Machine-learning estimates, not calculations

ML-HSE06 run on α-Al2O3, substitutional Fe on the Al sublattice paired with substitutional La on the Al sublattice finished: energy lowering upon pairing, Fe_Al(+2) + La_Al(+1) → Fe_Al–La_Al(+3) = -0.14 eV
ML-estimated HSE06 run on polar orthorhombic HfO2, complex of oxygen in place of one hafnium atom and an extra, interstitial chromium atom (remark: shallow levels aren't counted) finished: transition level for -4/-5 relative to the VBM = 5.47 eV
ML-estimated HSE06 run on β-Ga2O3, nearest-neighbour pair of the Ta-on-Ga substitution and interstitial Cl (remark: shallow levels aren't counted) finished: CBM-referenced depth of ε(+1/0) = 0.52 eV
ML-predicted HSE06 run on monoclinic ZrO2 (P21/c), Ge on Zr's site next to In on Zr's site finished: binding energy for E_F pinned at the conduction band's bottom = -0.18 eV
ML-HSE06 run on 4H-SiC, nearest-neighbour pair of Al on the Si sublattice and a single Cl atom replacing Si (remark: shallow levels aren't counted) finished: +1/0 level, VBM-referenced = 1.66 eV